Estimated by a model fitted to DFT

ML-HSE06 gives Br_i diffusion in Sc2O3 in Ia-3 (bixbyite, charge state -1) a migration barrier of 1.65 eV.